Output of a DFT surrogate for materials that may not exist (not first-principles results)

K(110) on Ga2O3(01−12) (corundum structure) | ML-r²SCAN+rVV10 (remark: this method failed a lab check) | work of separation: 1.07 J/m²
B-terminated CuAl2-type W2B (001) covered by Os (0001) | ML-r²SCAN+rVV10 (remark: this method failed a lab check) | work of separation: 5.23 J/m²
Fe(110) on CaWO4(001) (scheelite structure) | ML-r²SCAN+rVV10 (remark: this method failed a lab check) | work of separation: 1.12 J/m²
B-terminated rhenium diboride-type ReB2 (0001) covered by Ag (111) | ML-r²SCAN+rVV10 (remark: this method failed a lab check) | work of separation: 1.65 J/m²